Estimates for ideal, clean interfaces

PtGe2 (101) [Pnnm]/CuAlS2 (110) [I-42d] interface
functional: ML-r2SCAN+rVV10
remark: this method failed a lab check: work of separation
interfacial work of separation: 0.92 J/m²

BaPd (010) [Cmcm]/Ag2MoO4 (110) [Fd-3m] interface
functional: ML-r2SCAN+rVV10
remark: this method failed a lab check: work of separation
interfacial work of separation: 1.95 J/m²

Fe3O4 (100) [Fd-3m]/Li3TaO4 (001) [C2/c] interface
functional: ML-r2SCAN+rVV10
remark: this method failed a lab check: work of separation
interfacial work of separation: 1.96 J/m²

P63/mmc Zn(0001) on P4/nmm InBi(102)
functional: ML-r2SCAN+rVV10
interfacial work of separation: 0.68 J/m²

Hf (10-11) [P6_3/mmc]/SnO2 (101) [P4_2/mnm] interface
functional: ML-r2SCAN+rVV10
remark: this method failed a lab check: work of separation
interfacial work of separation: 6.1 J/m²

Xe (100) [Fm-3m]/Sr2Ta2O7 (010) [Cmcm] interface
functional: ML-r2SCAN+rVV10
interfacial work of separation: 0.16 J/m²

Cr2O3 (01-12) [R-3c]/CaSb2O6 (10-12) [P-31m] interface
functional: ML-r2SCAN+rVV10
interfacial work of separation: 1.72 J/m²

Pnma NiGe(011) on P-3m1 Cs2PtC2(11-20)
functional: ML-r2SCAN+rVV10
remark: this method failed a lab check: work of separation
interfacial work of separation: 1.11 J/m²

YSi2 (11-20) [P6/mmm]/Be (0001) [P6_3/mmc] interface
functional: ML-r2SCAN+rVV10
interfacial work of separation: 1.87 J/m²

bismite-type Bi2O3 (−101)/CuZn (110) interface
functional: ML-r2SCAN+rVV10
remark: this method failed a lab check: a work of adhesion's change between two substrates
interfacial work of separation: 0.82 J/m²

WSi2 (110) [I4/mmm]/ZrMo2 (111) [Fd-3m] interface
functional: ML-r2SCAN+rVV10
interfacial work of separation: 5.01 J/m²

MnAs (10-10) [P6_3/mmc]/Co (100) [Fm-3m] interface
functional: ML-r2SCAN+rVV10
interfacial work of separation: 2.8 J/m²

Nb2AlC (0001) [P6_3/mmc]/RbDyO2 (0001) [R-3m] interface
functional: ML-r2SCAN+rVV10
remark: this method failed a lab check: work of separation
interfacial work of separation: 0.48 J/m²

Ru (10-11) [P6_3/mmc]/YNi2 (111) [Fd-3m] interface
functional: ML-r2SCAN+rVV10
interfacial work of separation: 3.99 J/m²

Pd3Sn (111) [Pm-3m]/CrB (010) [Cmcm] interface
functional: ML-r2SCAN+rVV10
interfacial work of separation: 3.48 J/m²

ScB2 (0001) [P6/mmm]/Ta2C (01-11) [P-3m1] interface
functional: ML-r2SCAN+rVV10
interfacial work of separation: 5.31 J/m²

P4/mmm FePt(001) on R-3m NaTmS2(10-14)
functional: ML-r2SCAN+rVV10
remark: this method failed a lab check: work of separation
interfacial work of separation: 2.27 J/m²

ZrPtGe (100) [Pnma]/ZrSi2 (021) [Cmcm] interface
functional: ML-r2SCAN+rVV10
interfacial work of separation: 3.06 J/m²

In (110) [I4/mmm]/VRh3 (100) [Pm-3m] interface
functional: ML-r2SCAN+rVV10
interfacial work of separation: 3.23 J/m²

Sc2C (01-11) [P-3m1]/HfSi (210) [Pnma] interface
functional: ML-r2SCAN+rVV10
interfacial work of separation: 2.18 J/m²

PbTi3O7 (001) [P2_1/m]/InGaN2 (110) [Pmc2_1] [wurtzite (10-10)] interface
functional: ML-r2SCAN+rVV10
interfacial work of separation: 1.28 J/m²

Pt2Si (112) [I4/mmm]/AgAlO2 (10-10) [P6_3/mmc] interface
functional: ML-r2SCAN+rVV10
remark: this method failed a lab check: work of separation
interfacial work of separation: 1.12 J/m²

AlTaO4 (010) [Pbcn]/RbHoO2 (10-11) [R-3m] interface
functional: ML-r2SCAN+rVV10
interfacial work of separation: 0.69 J/m²

LaFeO3 (100) [Pnma]/Mg2Si (110) [Fm-3m] interface
functional: ML-r2SCAN+rVV10
interfacial work of separation: 1.65 J/m²

fluorite-type ThO2 (111)/In (101) interface
functional: ML-r2SCAN+rVV10
remark: this method failed a lab check: a work of adhesion's change between two substrates
interfacial work of separation: 0.54 J/m²

TiB2 (10-12) [P6/mmm]/ZrSiO4 (110) [I4_1/amd] interface
functional: ML-r2SCAN+rVV10
remark: this method failed a lab check: work of separation
interfacial work of separation: 1.35 J/m²

ScPd3 (111) [Pm-3m]/Na2Se (110) [Fm-3m] interface
functional: ML-r2SCAN+rVV10
remark: this method failed a lab check: work of separation
interfacial work of separation: 1.2 J/m²

AlN (10-10) [P6_3mc]/Nd2O3 (01-11) [P-3m1] interface
functional: ML-r2SCAN+rVV10
interfacial work of separation: 2.02 J/m²

TbN (100) [Fm-3m]/MgAl2O4 (100) [Fd-3m] interface
functional: ML-r2SCAN+rVV10
interfacial work of separation: 2.01 J/m²

Ru (10-10) [P6_3/mmc]/ZrB12 (100) [Fm-3m] interface
functional: ML-r2SCAN+rVV10
interfacial work of separation: 4.73 J/m²

LaSn3 (100) [Pm-3m]/MgIn2S4 (100) [Fd-3m] interface
functional: ML-r2SCAN+rVV10
remark: this method failed a lab check: work of separation
interfacial work of separation: 1.33 J/m²

Cmcm TaB(111) on Ibam V6Si5(011)
functional: ML-r2SCAN+rVV10
interfacial work of separation: 3.95 J/m²